Estimated by a model fitted to DFT

2H-WS2, nearest-neighbour configuration of one Te atom in place of a host S atom and Re substituting for W by estimated HSE06 → pair binding energy for a Fermi level at mid-gap -0.03 eV